Learned estimates of DFT results for real and hypothetical materials.

Sr4ZrO6 (No. 167) was studied in ML-r2SCAN and HSE06, where its static permittivity equals 20. Within ML-r2SCAN+rVV10, La3YN (Pm-3m) is found to have a plasma frequency of 3.8 eV. Within ML-r2SCAN, Sr2W6Se11 (R-3c) is found to have a mean electron mass of 2.2 electron masses. NiGe on a 4H-SiC(0001) substrate was studied in ML-r2SCAN with HSE06 band edges (remark: this method failed a lab check), where its electron barrier equals 1.4 eV.